A fitted model's guesses (not first-principles results):

* Sn3Rh in Cmcm, (010) surface: ML-r²SCAN specific surface energy 0.6 J m-2
* Ta2NbCo3 in P4/mmm: ML-r²SCAN formation enthalpy -0.2 eV atom⁻¹